Output of a DFT surrogate for known or invented materials:

[ML-r2SCAN] amorphous aluminum lanthanum silicon oxide (La/(Al+La+Si) = 0.23, Si/(Al+La+Si) = 0.17) (remark: a learned potential made the glass): predicted gap with tail states = 4.26 eV
[ML-r2SCAN] RbAs2F7 [P1, no. 1]: formation energy = -2.44 eV/atom
[ML-r2SCAN and r2SCAN+rVV10] SrSe [Fm-3m]: static dielectric constant = 10.0
[ML-r2SCAN] ordered In0.2Al0.8N [Imm2, no. 44]: bulk modulus = 194 GPa
[ML-r2SCAN] Nb2PtRu3 [R-3m, no. 166], (11-20) surface plane: work function = 4.40 eV
[ML-r2SCAN] NbW2C2 [R-3m]: formation energy = -0.20 eV/atom
[ML-r2SCAN] HfPtGa [Cmcm, no. 63], (010) surface plane: surface energy = 1.75 J/m2
[ML-HSE06] CaMgCdHgO4 [P3m1, no. 156]: predicted band gap = 2.19 eV